crystal  symmetry  functional  rms electron group velocity at E_F [×10⁵ m/s]
Cr3CuTe4  No. 63  ML-r2SCAN+rVV10  3.72
B2 USb  -  ML-r2SCAN+rVV10  3.93
TaTiSn2  No. 129  ML-r²SCAN  4.09
La2Rh3PtGa4  No. 115  ML-r²SCAN  4.64
NbCuIr2  P4/nmm  ML-r²SCAN  5.61
La3ZrNi3  Imm2  ML-r²SCAN  2.68
Ir3MnCo2  No. 123  ML-r²SCAN  3.91
In3Cu12Ag12SnAu4  No. 99  ML-r²SCAN  9.7
Y7Mg  No. 225  ML-r²SCAN  2.18
Ti5IrAg4  No. 123  ML-r²SCAN  3.54
BaCu2GaS4  I222  ML-r²SCAN  2.33
ScZr3In4  No. 97  ML-r²SCAN  3.46
Zr2PtRh  P4/mmm  ML-r²SCAN  5.30
YbPd2Al10  No. 2  ML-r²SCAN  5.91
In4CoPtSi2  No. 115  ML-r²SCAN  6.76
La2RhZnAs2O2  No. 115  ML-r²SCAN  4.74